Machine-learning estimates, not calculations

Crystal; Functional; Remark; Ideal work of separation [J/m^2]
cubic NaCl(100)/tetragonal Rb2HgO2(001) interface; ML-r2SCAN+rVV10; -; 0.3
hexagonal Ti(0001)/cubic ZnFe2O4(111) interface; ML-r2SCAN+rVV10; this method failed a lab check: work of separation; 4.3
cubic MgAu(110)/cubic Li2AgSb(110) interface; ML-r2SCAN+rVV10; this method failed a lab check: work of separation; 1.4
cubic AlSb(110)/orthorhombic ZrO2(110) interface; ML-r2SCAN+rVV10; -; 1.2
Pnnm RuSb2(010) on R-3m KLuS2(10-11); ML-r2SCAN+rVV10; -; 0.5
cubic PrB6(111)/hexagonal MgMoN2(0001) interface; ML-r2SCAN+rVV10; this method failed a lab check: work of separation; 1.9
tetragonal SrGa4(101)/cubic NaI(100) interface; ML-r2SCAN+rVV10; this method failed a lab check: work of separation; 0.4
P63/mmc PtSb(10-11) on Fm-3m Co2MnAl(110); ML-r2SCAN+rVV10; -; 2.8